Machine-learning estimates:

At the ML-r²SCAN level, YF3 [Pm-3m] shows an incompressibility K of 77 GPa.